# Output of a DFT surrogate (not first-principles results)

## sodium oxide (Na2O) [Fm-3m, No. 225], copper-for-sodium substitution, growth conditions most conducive to defect formation
ML-r2SCAN with HSE06 band edges results
remark: further charges may be stable
defect formation energy ΔHD,q (q = -1, EF = EV): 5.43 eV

## barium molybdenum oxide (BaMoO4) [I4_1/a, No. 88], oxygen self-interstitial, growth conditions most conducive to defect formation
ML-r2SCAN with HSE06 band edges results
remark: further charges may be stable
defect formation energy ΔHD,q (q = -1, EF = EV): 5.60 eV

## BaMgN5O2P3 [P2_1/c, No. 14], sulfur-for-nitrogen substitution, growth conditions most conducive to defect formation
ML-r2SCAN with HSE06 band edges results
remark: further charges may be stable
defect formation energy ΔHD,q (q = -1, EF = EV): 7.53 eV

## Cu3VSe4 [P-43m], interstitial H, in the growth that favours it most
ML-r2SCAN with HSE06 band edges results
remark: further charges may be stable
defect formation energy ΔHD,q (q = -1, EF = EV): 3.15 eV